Estimates for ideal, clean interfaces

- TiSi2(021) (Cmcm)/PdAs2(110) (Pa-3) interface: surrogate r²SCAN+rVV10 W_sep 1.93 J/m^2
- W2B(101) (I4/mcm)/HfO2(001) (P4_2/nmc) interface: surrogate r²SCAN+rVV10 (remark: this method failed a lab check: work of separation) W_sep 2.45 J/m^2
- Nb6C5(110) (C2/m)/ScAlN2(100) (Pmc2_1) [wurtzite (11-20)] interface: surrogate r²SCAN+rVV10 (remark: this method failed a lab check: work of separation) W_sep 2.11 J/m^2
- Pd3S(001) (Cmcm)/MoS2(0001) (R3m) interface: surrogate r²SCAN+rVV10 (remark: this method failed a lab check: work of separation) W_sep 1.04 J/m^2
- Al(001) on InTaO4(010) (wolframite structure): surrogate r²SCAN+rVV10 (remark: this method failed a lab check: a work of adhesion's change between two substrates) W_sep 1.68 J/m^2
- Cmce LaOS(110) on I4/mmm Bi2O2Te(112): surrogate r²SCAN+rVV10 W_sep 1.7 J/m^2
- Nb5Se4(100) (I4/m)/ZrRu(110) (Pm-3m) interface: surrogate r²SCAN+rVV10 W_sep 1.71 J/m^2
- Fe(110) (Im-3m)/CaNb2O4(100) (Pbcm) interface: surrogate r²SCAN+rVV10 (remark: this method failed a lab check: work of separation) W_sep 2 J/m^2
- Pm-3m ZrIr3(100) on I41/amd Sn(110): surrogate r²SCAN+rVV10 W_sep 3.97 J/m^2
- Pmmn Cu3Al(021) on P63/mmc ZrNi3(10-10): surrogate r²SCAN+rVV10 W_sep 4.18 J/m^2
- LaOBr(001) (P4/nmm)/TiCoSb(100) (F-43m) interface: surrogate r²SCAN+rVV10 W_sep 0.88 J/m^2
- Sn(100) on Ta-ended TaN(10−11) (tungsten carbide structure): surrogate r²SCAN+rVV10 (remark: this method has passed no lab check, and failed one on pairs that react) W_sep 2.99 J/m^2